Machine-learning estimates, not calculations

Formula & Theory & Remark & Work of separation [J m⁻²] \\
\hline
BaF2(111)/GaP(111)A stack & ML-predicted r2SCAN+rVV10 & - & 0.63 \\
Fm-3m Co(100) on Cmc21 SrBi2Ta2O9(100) & ML-predicted r2SCAN+rVV10 & this method failed a lab check: work of separation & 1.91 \\
Cr3Si(100)/Ni3Se2(01-12) stack & ML-predicted r2SCAN+rVV10 & - & 2.99 \\
Ta2Si(101)/Co2B(101) stack & ML-predicted r2SCAN+rVV10 & - & 4.79 \\
AlGaAs2(100) [zincblende (110)]/InGaO3(11-20) stack & ML-predicted r2SCAN+rVV10 & - & 1.66 \\
LaSn3(110)/Nb3S4(10-10) stack & ML-predicted r2SCAN+rVV10 & - & 1.74 \\
P-4m2 CdZnTe2(100) [zincblende (110)] on Pna21 ZnCl2(010) & ML-predicted r2SCAN+rVV10 & - & 0.48 \\
CuAl2(110)/FeAl3Si2(110) stack & ML-predicted r2SCAN+rVV10 & - & 2.52 \\
ZrMo2(111)/MgTa2O6(101) stack & ML-predicted r2SCAN+rVV10 & this method failed a lab check: work of separation & 2.27 \\
YCo5(10-10)/CoPt(001) stack & ML-predicted r2SCAN+rVV10 & - & 4.23 \\
tetragonal zirconia-structured HfO2(001) covered by Cu(001) & ML-predicted r2SCAN+rVV10 & this method failed a lab check: a work of adhesion's change between two substrates & 1 \\
N-terminated tungsten carbide-structured TaN(0001) covered by Sc(0001) & ML-predicted r2SCAN+rVV10 & this method has passed no lab check, and failed one on pairs that react & 7.25 \\